ML-DFT-r2SCAN gives a (201̄)-oriented surface of Zr₂CoSn (P2₁/m) a work function of 3.95 eV.

ML-DFT-r2SCAN predicts that a (170)-oriented surface of CaPdGe₂ (Cmcm) has a work function of 3.39 eV.

ML-DFT-r2SCAN predicts that the (100) surface of Ho3Ir (Pnma) has a work function of 2.84 eV.

ML-DFT-r2SCAN predicts that a (111)-oriented surface of ZrRu (Pm3̄m) has a work function of 3.63 eV.

ML-DFT-r2SCAN gives the (010) surface of Co2NiGa (Cmcm) a work function of 4.71 eV.

ML-DFT (LDA) predicts that a (100)-oriented surface of VGe₂ (Fddd) has a work function of 4.66 eV.

ML-DFT-r2SCAN gives a (010)-oriented surface of LaCoIn₄ (Cmcm) a work function of 4.05 eV.

ML-DFT-r2SCAN gives the (10-10) surface of Ta2AlN (P63/mmc) a work function of 3.86 eV.

ML-DFT-PBEsol predicts that a (321)-oriented surface of Nb₁₅WC₁₆ (Im3̄m) has a work function of 3.76 eV.

ML-DFT-r2SCAN gives the (11-20) surface of SnTa2Se4 (R-3m) a work function of 4.69 eV.

ML-DFT-r2SCAN gives a (001)-oriented surface of Ir₃Ge (I4/mcm) a work function of 4.91 eV.

ML-DFT-r2SCAN predicts that a (110)-oriented surface of Na₃CaSi₈ (Cmcm) has a work function of 3.32 eV.